Machine-learning estimates, not calculations

compound  symmetry  case  theory  remark  result
Si2N2O  Cmc21  Sc_Si-Ni_i complex  estimated HSE06  shallow levels aren't counted  +1/0 level relative to the VBM 1.21 eV
rutile GeO2  P42/mnm  one Na atom in an interstitial position paired with the N interstitial at nearest-neighbour distance  estimated HSE06  shallow levels aren't counted  ε(+4/+3) above the valence band maximum 0.02 eV